According to ML-r2SCAN+rVV10, CsY3Hf2Zr2N8 (R-3m) has a formation enthalpy of -1.87 eV atom⁻¹.